Estimates for ideal, clean interfaces

According to ML-estimated r2SCAN+rVV10, a film of rhombohedral RbHoS2 (0001) on rhombohedral RbSmO2 (10-14) has an interface separation energy of 0.4 J/m².
According to ML-estimated r2SCAN+rVV10, Ca (111) on top of rutile-type SnO2 (110) (remark: this method failed a lab check: a work of adhesion's change between two substrates) has a work of interfacial separation per unit area of 3.24 J/m².
According to ML-estimated r2SCAN+rVV10, a film of hexagonal Dy (10-10) on hexagonal Cr2AlC (0001) has an interface separation energy of 3.37 J/m².
According to ML-estimated r2SCAN+rVV10, Cmcm HfSi2(010) on Pnma Sb2S3(100) (remark: this method failed a lab check: work of separation) has an interface separation energy of 1.91 J/m².